Predictions of a model fitted to DFT for real and hypothetical materials

According to ML-r2SCAN meta-GGA, Rh₃Se₂ in Ibam, #72 has a density of states at the Fermi energy of 0.531 per eV per atom.

According to ML-r2SCAN meta-GGA, Mn₄Zn₆In₃Ni₈ in P4/mmm, #123 has a density of states at the Fermi energy of 0.406 per eV per atom.

According to ML-r2SCAN meta-GGA, Ni₅ZnTi₄ in P4/mmm, #123 has a density of states at the Fermi energy of 0.90 per eV per atom.

At the ML-r2SCAN meta-GGA level, Sr₂HfPt₄Sn₃ in P4̄m2, #115 shows a density of states at the Fermi energy of 0.491 per eV per atom.

At the ML-r2SCAN meta-GGA level, Sc6Ir5In7 in P63/mcm shows a density of states at the Fermi energy of 0.501 per eV per atom.

According to ML-r2SCAN meta-GGA, Cu14ZnGe in P63/mmc has a density of states at the Fermi energy of 0.278 per eV per atom.

At the ML-r2SCAN meta-GGA level, Rh₄IrPd₂ in R3̄m, #166 shows a density of states at the Fermi energy of 1.34 per eV per atom.

At the ML-r2SCAN+rVV10 level, UAsTe in P4/nmm, #129 shows a density of states at the Fermi energy of 0.594 per eV per atom.

At the ML-r2SCAN meta-GGA level, Sr8AuPt2 in C2/m shows a density of states at the Fermi energy of 0.652 per eV per atom.

According to ML-r2SCAN meta-GGA, Sr₂Cu₃AuZn₄ in P4̄m2, #115 has a density of states at the Fermi energy of 0.420 per eV per atom.

At the ML-r2SCAN meta-GGA level, Ca₃Ti₅In₈Ru₂ in C2/c, #15 shows a density of states at the Fermi energy of 0.520 per eV per atom.

According to ML-r2SCAN meta-GGA, Zr₁₄NbCu₈Ni₇ in P4/mmm, #123 has a density of states at the Fermi energy of 0.75 per eV per atom.

At the ML-r2SCAN+rVV10 level, TlBi₆As₆IrPt₂ in Cm, #8 shows a density of states at the Fermi energy of 0.259 per eV per atom.

According to ML-r2SCAN meta-GGA, Nb₂Ga₃Ge₂Au₂ in P4/mmm, #123 has a density of states at the Fermi energy of 0.349 per eV per atom.

At the ML-r2SCAN meta-GGA level, Sc12Ag6Zn in Im-3 shows a density of states at the Fermi energy of 0.686 per eV per atom.

At the ML-r2SCAN meta-GGA level, MgSnCuIn in P4mm, #99 shows a density of states at the Fermi energy of 0.346 per eV per atom.

At the ML-r2SCAN+rVV10 level, Ba₄LaPdRh in Cm, #8 shows a density of states at the Fermi energy of 0.657 per eV per atom.

According to ML-r2SCAN meta-GGA, Sc₅Ge₆Ag in C2, #5 has a density of states at the Fermi energy of 0.434 per eV per atom.

At the ML-r2SCAN meta-GGA level, Mg4CuAu in I422 shows a density of states at the Fermi energy of 0.328 per eV per atom.

At the ML-r2SCAN+U+rVV10 level, MnZnF₂ in R3̄m, #166 shows a density of states at the Fermi energy of 0.117 per eV per atom.

According to ML-r2SCAN meta-GGA, Zn6Si4Pt10W3 in Pm has a density of states at the Fermi energy of 0.280 per eV per atom.

At the ML-r2SCAN meta-GGA level, Co₄GeRh₇ in I4/mmm, #139 shows a density of states at the Fermi energy of 0.74 per eV per atom.

At the ML-r2SCAN meta-GGA level, Ce3B4Sn4 in Immm shows a density of states at the Fermi energy of 0.531 per eV per atom.

At the ML-r2SCAN meta-GGA level, Sc₄RuPd in P4/mmm, #123 shows a density of states at the Fermi energy of 0.602 per eV per atom.

At the ML-r2SCAN meta-GGA level, La₂TiPt₄Ge₃ in P4̄m2, #115 shows a density of states at the Fermi energy of 0.641 per eV per atom.

At the ML-r2SCAN meta-GGA level, RuNi₄Cu in Cmcm, #63 shows a density of states at the Fermi energy of 0.95 per eV per atom.

At the ML-r2SCAN meta-GGA level, Ba2SrCa6 in C2/m shows a density of states at the Fermi energy of 1.07 per eV per atom.

At the ML-r2SCAN meta-GGA level, GdHg₁₃ in P2, #3 shows a density of states at the Fermi energy of 0.323 per eV per atom.

According to ML-r2SCAN meta-GGA, Ca6GaSb in Pm-3 has a density of states at the Fermi energy of 0.442 per eV per atom.

At the ML-r2SCAN meta-GGA level, Mn₄Ga₇Fe₂Sb₆Au₂₁ in I4/mmm, #139 shows a density of states at the Fermi energy of 0.383 per eV per atom.

At the ML-r2SCAN meta-GGA level, SrCaMgGa3Rh4 in P-4m2 shows a density of states at the Fermi energy of 0.371 per eV per atom.

According to ML-r2SCAN+rVV10, Ti₃Nb₂AgSe₇S₂ in P2₁/m, #11 has a density of states at the Fermi energy of 0.366 per eV per atom.